amorphous GeO2–HfO2 (61 mol% GeO2, 39 mol% HfO2)
functional: ML-r2SCAN+rVV10
remark: a learned potential made the glass
mass density: 6.0 g cm⁻³

amorphous Ge34As26Sb21Te19 (at.%)
functional: ML-r2SCAN+rVV10
remark: a learned potential made the glass
mass density: 5.5 g cm⁻³

amorphous SiO2–BaO–Ta2O5–La2O3 (59.4 mol% SiO2, 26.3 mol% BaO, 9.7 mol% Ta2O5, 4.6 mol% La2O3)
functional: ML-r2SCAN+rVV10
remark: a learned potential made the glass
mass density: 4.5 g cm⁻³

amorphous ZrO2–BaO (51 mol% ZrO2, 49 mol% BaO)
functional: ML-r2SCAN+rVV10
remark: a learned potential made the glass
mass density: 5.3 g cm⁻³